formula & space group & case & functional & surface energy γ [J/m^2] \\
\hline
SrMgSn & P-62m & (10-10) surface & ML-r2SCAN meta-GGA & 0.81 \\
Y3Hf2Zr2ScN8 & I4/mmm & (001) surface & ML-r2SCAN meta-GGA & 1.25 \\
CdPdTeO$_6$(100) surface & P4$_2$nm & - & ML-r2SCAN meta-GGA & 1.19 \\
PbGa$_2$B$_3$TaO$_{11}$(10$\bar{1}$0) surface & P6$_3$mc & - & ML-r2SCAN meta-GGA & 1.03 \\
K$_6$Ca$_3$Th$_3$Se$_4$S$_8$(100) surface & P2/m & - & ML-r2SCAN+rVV10 & 0.46 \\
Ti$_3$Ru$_4$Sc(11$\bar{2}$6) surface & R$\bar{3}$m & - & ML-r2SCAN meta-GGA & 2.79 \\
Ti$_3$Nb$_3$N(100) surface & Fd$\bar{3}$m & - & ML-GGA-PBEsol & 2.33 \\
Mg$_3$Se(111) surface & Cmcm & - & ML-r2SCAN+rVV10 & 0.60 \\
Ba$_{24}$Cr$_7$TeO$_{48}$(100) surface & Cm & - & ML-r2SCAN meta-GGA & 0.47 \\
Sc$_{13}$Mn$_8$Ga$_4$Ni$_{14}$(01$\bar{1}$5) surface & R$\bar{3}$m & - & ML-r2SCAN meta-GGA & 1.82 \\
Ba2Ir & P-3m1 & (0001) surface & ML-r2SCAN+rVV10 & 0.20 \\
potassium cadmium trichloride(012) surface & Pnma & - & ML-r2SCAN+rVV10 & 0.37 \\